Estimates, from a fitted model

# ML-estimated melting point T_m [K]; ML-estimated bulk modulus B [gigapascals]; ML-estimated Debye temperature [kelvin]; ML-estimated ΔH_f [eV/atom]
K3LaCl6 = 940 17.4 190 -2.43
Ge2SiO4 = 990 43.1 380 -2.10
NbP2Cl11 = 380 9.3 160 -0.99
Ti5Al3 = 1800 114 490 -0.36
Hf20Na3 (Cmmm, #65) = 1900 88 220 -0.01
Ba2ZrGeO6 = 2300 169 530 -3.16
InCe6Co2 = 850 37.4 160 -0.31
Pr0.85Ce0.15Sc0.95Sb (I4/mmm, #139) = 2000 64 240 -1.01
RbLaSiSe4 = 1300 22.0 180 -1.50
Rb2Al2TePdCl14 = 520 11.3 150 -1.45
BiGaBr6 = 540 12.5 130 -0.86
In7Ti3 = 1200 83 270 -0.22
K3LaBr6 = 900 14.3 150 -2.14
Al2I3 = 580 11.9 130 -0.66
Ba2Al2SiO7 = 1900 95 440 -3.45
Zn3Ho2S6 = 1600 65 290 -1.59
Sr2TeO4 = 1600 52 290 -2.47
SeO = 500 18.6 190 -0.55
K3Fe3CBr9I3 = 610 13.4 130 -0.96
TlPrCl4 = 840 29.6 170 -2.15
Li3Yb5F18 = 1400 78 370 -4.01
HfAg (Pm-3m, #221) = 1700 124 260 -0.13
NiGeO3 = 1900 203 610 -1.72
SrIBr = 940 25.4 160 -2.24
La2Sr3O6 = 2200 91 360 -3.34
SrGa = 1100 32.3 230 -0.45
Na3PS3 = 900 24.9 280 -1.08
ZrF3 = 1200 40.6 310 -3.64
Zn4P3 = 1300 73 340 -0.34
BaCu2HgS4 (I-42m, #121) = 1100 57 230 -0.80
RbLiI2 = 750 13.3 130 -1.56
Co5Si3 = 1600 208 520 -0.45